# Learned estimates of DFT results for known or invented materials (not first-principles results)

trigonal BaFe8In4V2O24 (P-3m1) by ML-r2SCAN+U (remark: without LO-TO splitting) -> highest zone-center phonon frequency 865 cm-1
tetragonal AlBF4 (I-42m) by ML-r2SCAN -> predicted band gap 4.36 eV
orthorhombic NaPdF5 (Pnma) by ML-r2SCAN+rVV10 -> predicted band gap 1.51 eV
orthorhombic Hf5CSb4 (Immm) by ML-HSE06 -> predicted band gap 0.00 eV
trigonal Na3ReO5 (0001) (P3121) by ML-r2SCAN -> ionization energy 5.03 eV
monoclinic Na3LiPu2S6 (30-1) (C2/m) by ML-r2SCAN -> surface energy 0.43 J/m2
Ba2PrRuO6 (Fm-3m) by an ML model of an optimally tuned hybrid with spin-orbit coupling (remark: 4f levels left out) -> predicted band gap 2.40 eV
trigonal BaSrGe4 (P-3m1) by ML-r2SCAN -> phonon-limited resistivity at 300 K 61 μΩ cm
VPd2 on F-terminated diamond(111) by ML-r2SCAN -> interface energy -3.66 J/m²
monoclinic Mg2ZnSnF12 (Pm), F vacancy diffusion, ion charge: -1, path: the easiest by ML-HSE06 on a learned potential's paths -> migration barrier 0.61 eV
La18As54Se28 glass by ML-r2SCAN+rVV10 (remark: a learned potential made the glass) -> formation energy -0.63 eV/atom
hexagonal Ru (P63/mmc), Cr in dilute solid solution by ML-r2SCAN -> heat of solution from its element 0.19 eV
CuPd(110) on YPO4(100) (zircon structure) by ML-r2SCAN+rVV10 with HSE06 band edges -> electron barrier 4.00 eV
64SiO2-14.3Ta2O5-21.7SrO glass (mol%) by ML-r2SCAN (remark: a learned potential made the glass) -> predicted gap with tail states 4.01 eV
ScPt(111) [Pm-3m]/Ba3V2O8(01-12) [R-3m] interface by ML-r2SCAN+rVV10 (remark: this method failed a lab check) -> work of separation 1.27 J/m²
rhombohedral Ca2Hf7O16 (R-3) by ML-r2SCAN+rVV10 (remark: without LO-TO splitting) -> highest zone-center phonon frequency 788 cm-1